tetragonal Co4Ni3Al intermetallic (space group No. 139) | ML-r2SCAN | magnetization M: 1.09 μB/atom